Estimated by a model fitted to DFT

With ML-estimated r²SCAN+rVV10, we obtain for hexagonal MoTe<sub>2</sub> (0001) grown on monoclinic Te<sub>2</sub>O<sub>5</sub> (10-1) an interfacial work of separation of 0.27 J m-2.
With ML-estimated r²SCAN+rVV10, we obtain for cubic YH<sub>2</sub> (111) grown on body-centered cubic W (100) an interfacial work of separation of 3.05 J m-2.
With ML-estimated r²SCAN+rVV10, we obtain for Im-3m Cs(111) on Im-3m Cr(100) an interfacial work of separation of 0.53 J m-2.
With ML-estimated r²SCAN+rVV10, we obtain for anti-ThCr2Si2-type Gd<sub>2</sub>BiO<sub>2</sub> (103) grown on 3C-Ag (100) an interfacial work of separation of 1.13 J m-2.
With ML-estimated r²SCAN+rVV10, we obtain for full-Heusler Co<sub>2</sub>MnGe (110) grown on orthorhombic perovskite SrNbO<sub>3</sub> (100) an interfacial work of separation of 2.73 J m-2.
With ML-estimated r²SCAN+rVV10, we obtain for I4/mmm MoSi2(001) on P6422 TaSi2(10-10) an interfacial work of separation of 3.31 J m-2.
With ML-estimated r²SCAN+rVV10, we obtain for trigonal Ta<sub>2</sub>C (01-11) grown on tetragonal Cu<sub>2</sub>CdSiTe<sub>4</sub> (110) (remark: this method failed a lab check: work of separation) an interfacial work of separation of 1.8 J m-2.
Calculations on C2/m Nb2Se(100) on Pm-3m LuMg(111) with ML-estimated r²SCAN+rVV10 yield an interfacial work of separation of 2.04 J m-2.
Calculations on rhombohedral Y<sub>2</sub>C (10-14) grown on cubic NaF (100) with ML-estimated r²SCAN+rVV10 (remark: this method failed a lab check: work of separation) yield an interfacial work of separation of 0.52 J m-2.
With ML-estimated r²SCAN+rVV10, we obtain for monoclinic NbSb<sub>2</sub> (20-1) grown on hexagonal close-packed Lu (0001) an interfacial work of separation of 2.8 J m-2.
With ML-estimated r²SCAN+rVV10, we obtain for trigonal HfTe<sub>2</sub> (0001) grown on tetragonal BaSrTi<sub>2</sub>O<sub>6</sub> (110) [perovskite (100)] (remark: this method failed a lab check: work of separation) an interfacial work of separation of 0.46 J m-2.
With ML-estimated r²SCAN+rVV10, we obtain for body-centered cubic Li (100) grown on rhombohedral NaLuS<sub>2</sub> (10-14) (remark: this method failed a lab check: work of separation) an interfacial work of separation of 0.68 J m-2.
Calculations on CrB-type TaB (001) grown on orthorhombic ScGe (111) with ML-estimated r²SCAN+rVV10 yield an interfacial work of separation of 3.35 J m-2.
Calculations on P3121 BaZnO2(01-12) on I-42m Cu2CdGeTe4(001) with ML-estimated r²SCAN+rVV10 yield an interfacial work of separation of 0.91 J m-2.
With ML-estimated r²SCAN+rVV10, we obtain for tetragonal Mo<sub>2</sub>N (101) grown on orthorhombic Ag<sub>3</sub>Sn (021) an interfacial work of separation of 3.23 J m-2.
With ML-estimated r²SCAN+rVV10, we obtain for I4/mcm W2B(001) on I4/mmm Sr4As2O(001) (remark: this method failed a lab check: work of separation) an interfacial work of separation of 1.47 J m-2.
Calculations on MgCu2-type ScNi<sub>2</sub> (100) grown on hexagonal WN (0001) with ML-estimated r²SCAN+rVV10 yield an interfacial work of separation of 5.02 J m-2.
Calculations on cubic KZnF<sub>3</sub> (110) grown on tetragonal CuGaSe<sub>2</sub> (110) with ML-estimated r²SCAN+rVV10 yield an interfacial work of separation of 0.65 J m-2.
Calculations on rhombohedral MgTiO<sub>3</sub> (0001) grown on orthorhombic SrCaSn (001) with ML-estimated r²SCAN+rVV10 yield an interfacial work of separation of 1.72 J m-2.
Calculations on cubic LaPd<sub>3</sub> (100) grown on tetragonal ZnGa<sub>2</sub>Te<sub>4</sub> (100) with ML-estimated r²SCAN+rVV10 (remark: this method failed a lab check: work of separation) yield an interfacial work of separation of 1.89 J m-2.
With ML-estimated r²SCAN+rVV10, we obtain for t-ZrO<sub>2</sub> (100) grown on cubic LaAlO<sub>3</sub> (110) an interfacial work of separation of 2.29 J m-2.
With ML-estimated r²SCAN+rVV10, we obtain for the V (110)–TaB (101) (CrB structure) interface (remark: this method has passed no lab check, and failed one on pairs that react) an interfacial work of separation of 4.74 J m-2.
With ML-estimated r²SCAN+rVV10, we obtain for Pm-3m ScPt(110) on Fm-3m NdSb(100) an interfacial work of separation of 1.52 J m-2.
With ML-estimated r²SCAN+rVV10, we obtain for Pm-3m Sr3SnO(100) on Pnnm InS(100) (remark: this method failed a lab check: work of separation) an interfacial work of separation of 1.51 J m-2.